Rough figures, taken from calculations and perturbed at random

BN in P63/mmc, S in interstitial configuration in charge state 0, hexagonal by approximate r2SCAN -> energy barrier for diffusion (excluding formation) (within the (0 0 1) plane) 0.01 eV
MgO in Fm-3m, Ga_Mg-Ga_Mg pair by approximate HSE06 -> transition level for 0/-2 relative to the VBM 5.36 eV
2H-AlN, Be-on-Al substitution in the first coordination shell of one H atom in an interstitial position by approximate HSE06 -> position of the 0/-2 level above the VBM 4.32 eV
wurtzite GaN in P63mc, C on the Ga site by approximate HSE06 -> +2/+1 ionization level above the VBM -0.02 eV
diamond (C), H atom at an interstitial site by approximate HSE06 -> +1/0 level below the conduction band minimum 3.23 eV
monoclinic HfO2 in P21/c, substitutional S on the O site immediately neighbouring one F atom in an interstitial position by approximate HSE06 (remark: S_O–F_i(+6) can rearrange into a lower defect; S_O–F_i(+6) may not be converged; S_O–F_i can rearrange into a lower defect; S_O(+8) may not be converged; F_i(+1) can rearrange into a lower defect; F_i can rearrange into a lower defect) -> binding energy when E_F lies at the host's own trapped hole's level 0.87 eV
4H-SiC, B on C's site next to O on C's site by approximate HSE06 -> E_C − ε(0/-1) 0.71 eV